Properties predicted by machine learning.

With ML-DFT-HSE06, we obtain for trigonal BaZn₂F₆ (space group P3̄1m, #162) an electronic permittivity of 2.11.